## SmRh<sub>4</sub>V<sub>8</sub> (I4/mmm)
ML-DFT (r2SCAN) results
ħω_p: 2.39 eV

## La<sub>2</sub>Rh<sub>3</sub>Pt(01-18) surface (R-3m)
an ML model of the study of adsorption in HSE06+D4 (starting from r2SCAN's structures) results
energy of adsorption of CO from the D4-corrected HSE06 hybrid functional: -3.05 eV

## Sr<sub>2</sub>TiO<sub>4</sub>(001)–TiAl(101) interface
ML-r2SCAN+rVV10 with HSE06 band edges results
n-type barrier height: -0.24 eV

## Al(001) on TaC(110) (rock salt structure)
ML-r2SCAN+rVV10 results
remark: this method failed a lab check
work of interfacial separation per unit area: 3.63 J/m2